{"formula": "AgKS", "sg": "Pnma, no. 62", "xc": "ML-r2SCAN shifted to the HSE06 gap", "absorption coefficient at 589 nm from direct transitions [per μm]": 0.0}
{"formula": "ScSi(010)/YH2(111)", "xc": "ML-r2SCAN+rVV10", "contact potential difference Φ(film) − Φ(substrate) [eV]": -0.22}
{"formula": "CdSb2S6", "sg": "P321, no. 150", "xc": "ML-hybrid DFT (HSE06)", "estimated minimum direct band gap [eV]": 1.59}
{"formula": "Cu32Bi15AsO72", "sg": "P3, no. 143", "xc": "ML-DFT (r2SCAN)", "mean atomic volume [Å³ per atom]": 11.4}
{"formula": "V2Zn4O9", "sg": "P21, no. 4", "case": "Cu interstitial (Cu_i), Δμ at the growth limit of lowest defect ΔHf", "xc": "ML-r2SCAN with HSE06 band edges", "remark": "further charges may be stable", "E_f(q = 0, EF = E_VBM) [eV]": 2.23}
{"formula": "MgBe3Re3Se3S7", "sg": "P-1", "xc": "ML-DFT (r2SCAN)", "binding energy of the hole polaron [meV]": 23.1}
{"formula": "Fm-3m SrS(100) on F-43m BP(110)", "xc": "ML-r2SCAN+rVV10", "shortest film–substrate distance [Å]": 2.55}
{"formula": "Fe3CoLa4Si4", "sg": "P-4m2, no. 115", "xc": "ML-DFT (r2SCAN)", "minimum plasma energy ħω_p [eV]": 1.33}